Estimated by a model fitted to DFT

formula & method & remark & result \\
\hline
CaO(100) [Fm$\bar{3}$m] with a Tm(10$\bar{1}$1) [P6$_{3}$/mmc] overlayer & ML-predicted r²SCAN+rVV10 & this method failed a lab check: work of separation & interface separation energy 1.2 J m⁻² \\
Im-3m Nb(100) on P63mc CdBr2(0001) [4H polytype] & ML-predicted r²SCAN+rVV10 & this method failed a lab check: work of separation & interface separation energy 1.2 J m⁻² \\
P-3m1 Ag2F(10-10) on P21/c MoO2(100) & ML-predicted r²SCAN+rVV10 & - & interface separation energy 1.6 J m⁻² \\
Pb(111) on a Co2Si-type Ni$_{2}$Si(101) substrate & ML-predicted r²SCAN+rVV10 & this method has passed no lab check, and failed one on pairs that react & work of interfacial separation per unit area 1.8 J m⁻² \\
P-3m1 Nd2O3(0001) on Fd-3m Si(111) & ML-predicted r²SCAN+rVV10 & - & interface separation energy 1.5 J m⁻² \\
CaSe(100) [Fm$\bar{3}$m] with a MgGeP$_{2}$(001) [I$\bar{4}$2d] overlayer & ML-predicted r²SCAN+rVV10 & - & interface separation energy 0.6 J m⁻² \\
Y$_{2}$GeO$_{5}$(20$\bar{1}$) [C2/c] with a TiS$_{2}$(0001) [P$\bar{3}$m1] overlayer & ML-predicted r²SCAN+rVV10 & - & interface separation energy 0.4 J m⁻² \\
ScAlN$_{2}$(100) [Pmc2$_{1}$] [wurtzite (11-20)] with a SrCaSi(100) [Pnma] overlayer & ML-predicted r²SCAN+rVV10 & - & interface separation energy 1 J m⁻² \\
MoP(10$\bar{1}$1) [P$\bar{6}$m2] with a NbAs(001) [I4$_{1}$md] overlayer & ML-predicted r²SCAN+rVV10 & - & interface separation energy 4.5 J m⁻² \\
SrO$_{2}$(001) [I4/mmm] with a MnS(100) [Fm$\bar{3}$m] overlayer & ML-predicted r²SCAN+rVV10 & - & interface separation energy 1 J m⁻² \\
PtSe$_{2}$(0001) [P$\bar{3}$m1] with an Ir$_{2}$Si(100) [Pnma] overlayer & ML-predicted r²SCAN+rVV10 & - & interface separation energy 1.7 J m⁻² \\
LaSb(100) [Fm$\bar{3}$m] with a SrHg(111) [Pm$\bar{3}$m] overlayer & ML-predicted r²SCAN+rVV10 & - & interface separation energy 1.1 J m⁻² \\
I4/mcm Ni2B(211) on Pm-3n W(100) & ML-predicted r²SCAN+rVV10 & - & interface separation energy 5.4 J m⁻² \\
Fm-3m VN(100) on F-43m NbRuSb(100) & ML-predicted r²SCAN+rVV10 & this method failed a lab check: work of separation & interface separation energy 1.6 J m⁻² \\
ScNi$_{2}$(100) [Fd$\bar{3}$m] with a V$_{3}$S(110) [I$\bar{4}$2m] overlayer & ML-predicted r²SCAN+rVV10 & - & interface separation energy 3.1 J m⁻² \\
ZnGeP$_{2}$(100) [I$\bar{4}$2d] with a Ca$_{3}$Ti$_{2}$O$_{7}$(100) [Cmc2$_{1}$] overlayer & ML-predicted r²SCAN+rVV10 & - & interface separation energy 1.1 J m⁻² \\
VS$_{4}$(11$\bar{1}$) [C2/c] with a FePt(101) [P4/mmm] overlayer & ML-predicted r²SCAN+rVV10 & this method failed a lab check: work of separation & interface separation energy 1.6 J m⁻² \\
CuInS$_{2}$(101) [I$\bar{4}$2d] with a Ta$_{2}$C(0001) [P$\bar{3}$m1] overlayer & ML-predicted r²SCAN+rVV10 & this method failed a lab check: work of separation & interface separation energy 3.3 J m⁻² \\
Rh(110) [Fm$\bar{3}$m] with a Co$_{2}$Si(001) [Pnma] overlayer & ML-predicted r²SCAN+rVV10 & - & interface separation energy 5.3 J m⁻² \\
Pnma CaZrO3(010) on Fm-3m CdF2(110) & ML-predicted r²SCAN+rVV10 & - & interface separation energy 1.6 J m⁻² \\
I41/a SrWO4(001) on I4/mmm Ba4As2O(001) & ML-predicted r²SCAN+rVV10 & - & interface separation energy 0.7 J m⁻² \\
Fe(100) [Im$\bar{3}$m] with a PrH$_{2}$(111) [Fm$\bar{3}$m] overlayer & ML-predicted r²SCAN+rVV10 & - & interface separation energy 2.7 J m⁻² \\
YScO$_{3}$(110) [Pnma] with a WS$_{2}$(0001) [P6$_{3}$/mmc] overlayer & ML-predicted r²SCAN+rVV10 & - & interface separation energy 0.3 J m⁻² \\
CoAl(110) on a calcite-type CaCO$_{3}$(10$\bar{1}$4) substrate & ML-predicted r²SCAN+rVV10 & this method failed a lab check: a work of adhesion's change between two substrates & work of interfacial separation per unit area 0.6 J m⁻² \\